These calculated values have been blurred a little, so none is exact

1. Si2N2O in Cmc21, N on O's site next to interstitial H: approximate HSE06 binding energy E_b (neutral defects, positive if bound) 5.4 eV
2. wurtzite GaN in P63mc, F on N's site next to S on N's site: approximate HSE06 binding energy E_b ((F(N)-S(N))[+] from F(N)[0] + S(N)[+], positive if bound) 0.77 eV
3. ZB InP, pair made of a Mg-for-In substitution and a Mg-for-In substitution: approximate HSE06 (remark: the host may rearrange around Mg_In–Mg_In(0)) binding energy E_b (neutral defects, positive if bound) -0.33 eV
4. α-Al₂O₃ in R-3c, pair made of an Y-for-Al substitution and a Ti-for-Al substitution: approximate HSE06 (+/0) level relative to the valence band maximum 3.98 eV
5. monoclinic HfO₂ in P2₁/c, pair made of a missing O atom and a La-for-Hf substitution: approximate HSE06 (+/0) level relative to the valence band maximum 3.97 eV
6. cubic Y2O3 in Ia-3, Ge on Y's site next to Hf on Y's site: approximate HSE06 (2+/0) level relative to the valence band maximum 3.51 eV
7. α-quartz GeO₂, B interstitial migration, charge state +1: approximate r2SCAN ΔE_m for 3D migration 2.31 eV
8. ZB GaAs, pair made of a H interstitial defect and a missing Ga atom: approximate HSE06 (remark: v_Ga–H_i can rearrange into a lower defect) (0/-) level relative to the valence band maximum 0.23 eV
9. 4H-SiC, Mo interstitial migration, charge state +1, unpaired electrons: 1: approximate r2SCAN migration barrier within the (0 0 1) plane 3.71 eV
10. TiO2 in I41/amd, Mo migration by the interstitial mechanism, anatase, charge +4: approximate r2SCAN (remark: If the spin changes on the way, to 2 unpaired electrons, the barrier in r2SCAN could be as low as 1.45 eV; If the spin changes on the way, to 2 unpaired electrons, the barrier in HSE06 could be as low as 1.45 eV) ΔE_m for 3D migration 1.51 eV
11. BN in F-43m, Si on B's site next to Si on B's site: approximate HSE06 binding energy E_b (neutral defects, positive if bound) 1.95 eV
12. β-Ga2O3 in C2/m, Be on Ga's site next to Si on Ga's site: approximate HSE06 (+/0) level relative to the valence band maximum 1.07 eV
13. diamond cubic Si in Fd-3m, As on Si's site next to Zn on Si's site: approximate HSE06 (0/-) level relative to the valence band maximum 0.39 eV
14. diamond-cubic Ge in Fd-3m, pair made of C on a lattice site and C on a lattice site: approximate HSE06 binding energy E_b (Fermi energy at the valence band edge, positive if bound) -1.29 eV
15. alpha-quartz SiO2 in P3221, F on O's site next to interstitial H: approximate HSE06 binding energy E_b ((F(O)-Hᵢ)[2-] from F(O)[-] + Hᵢ[-], positive if bound) -0.75 eV
16. monoclinic ZrO₂, pair made of a Si-for-Zr substitution and a N-for-O substitution: approximate HSE06 (remark: N_O–Si_Zr(+4) has rearranged away from the named sites) (4+/3+) level relative to the valence band maximum 1.51 eV
17. zircon (ZrSiO₄), pair made of a H interstitial defect and an Y-for-Zr substitution: approximate HSE06 binding energy E_b (Fermi energy at the valence band edge, positive if bound) 0.16 eV